At the ML-r2SCAN and HSE06 level, Sc$_{2}$Cd$_{2}$GeO$_{7}$ in P-42$_{1}$m shows a largest clamped film e31f of 0.6 C/m².
According to ML-r2SCAN meta-GGA, NaBaScWO$_{6}$ in F-43m has a largest clamped film e31f of 0.7 C/m².